Ba3TiS5 [I4/mcm], substitutional F impurity at the Ti site (FTi), in the growth that favours it most by ML-r²SCAN+rVV10 with HSE06 band edges (remark: further charges may be stable) -> defect formation enthalpy with the Fermi energy at midgap 1.57 eV
Al7BN8 [Cm], H in an interstitial position (H(i)) by an ML model of the study of a defect (r²SCAN, against HSE06's band edges) (remark: further charges may be stable) -> mid-gap defect formation energy in the most favourable chemical-potential limit 1.27 eV
Ca2NiFeSi4O12 [P2_1] by ML-r²SCAN+U (remark: without LO-TO splitting) -> highest-frequency Γ mode without LO–TO splitting 1078 cm^-1
Sr2SBr2 [P-3m1] by ML-r²SCAN+rVV10 -> isotope-pure κ_ph at T = 300 K, averaged over directions (BTE, r2SCAN) 2.62 W m⁻¹ K⁻¹
Zn2Au3NbO6(010) [C2/m] by ML-DFT-r2SCAN -> VBM depth below vacuum 4.92 eV
Ca2ZrO4 [Pbca] by ML-DFT-r2SCAN -> estimated bandgap energy 4.63 eV
Cs2AcF6 [P-62m] by ML-DFT-r2SCAN -> estimated bandgap energy 0.00 eV
NiPb–amorphous HfO2 interface by ML-DFT-r2SCAN (remark: a learned potential made the glass; this method failed a lab check) -> effective gate work function φ_m,eff 4.20 eV